compound; functional; remark; result
La0.7Ga0.3O1.29N0.14/4H-SiC; ML-r2SCAN with hybrid band edges; "a learned potential made the glass; this method failed a lab check"; conduction-band offset ΔEc (La0.7Ga0.3O1.29N0.14 relative to 4H-SiC) 0.17 eV
amorphous N0.8Lu0.2O2.3 on GaN; ML-r2SCAN with hybrid band edges; "a learned potential made the glass; this method failed a lab check"; conduction-band offset ΔEc (N0.8Lu0.2O2.3 relative to GaN) 2.52 eV
SiO0.8N0.8/InP; ML-r2SCAN with hybrid band edges; "a learned potential made the glass; this method failed a lab check"; conduction-band offset ΔEc (Si1O0.8N0.8 relative to InP) 3.56 eV
Ge0.8Zn0.2O1.8/Ge7Sn; ML-r2SCAN with hybrid band edges; "a learned potential made the glass; this method failed a lab check"; conduction-band offset ΔEc (Ge0.8Zn0.2O1.8 relative to Ge7Sn) 1.41 eV
Ho2O3/4H-SiC; ML-r2SCAN with hybrid band edges; "a learned potential made the glass; this method failed a lab check; 4f levels left out"; conduction-band offset ΔEc (Ho2O3 relative to 4H-SiC) -0.27 eV
amorphous Sc2O3 on GaAs; ML-r2SCAN with hybrid band edges; "a learned potential made the glass; this method failed a lab check"; conduction-band offset ΔEc (Sc2O3 relative to GaAs) 1.92 eV
Nd0.5Sn0.5O1.5N0.17/GaN; ML-r2SCAN with hybrid band edges; "a learned potential made the glass; this method failed a lab check; 4f levels left out"; conduction-band offset ΔEc (Nd0.5Sn0.5O1.5N0.17 relative to GaN) -0.05 eV
In2O3/In2AsP; ML-r2SCAN with hybrid band edges; "a learned potential made the glass; this method failed a lab check"; conduction-band offset ΔEc (In2O3 relative to In2AsP) -0.47 eV
Mg2Nd2O5/GaN; ML-r2SCAN with hybrid band edges; "a learned potential made the glass; this method failed a lab check; 4f levels left out"; conduction-band offset ΔEc (Mg2Nd2O5 relative to GaN) 1.28 eV
Dy2O3/4H-SiC; ML-r2SCAN with hybrid band edges; "a learned potential made the glass; this method failed a lab check; 4f levels left out"; conduction-band offset ΔEc (Dy2O3 relative to 4H-SiC) -0.31 eV
Sc2Si2O7/Ga2AsP; ML-r2SCAN with hybrid band edges; "a learned potential made the glass; this method failed a lab check"; conduction-band offset ΔEc (Sc2Si2O7 relative to Ga2AsP) 2.42 eV
amorphous Sc2O3 on In2AsP; ML-r2SCAN with hybrid band edges; "a learned potential made the glass; this method failed a lab check"; conduction-band offset ΔEc (Sc2O3 relative to In2AsP) 2.91 eV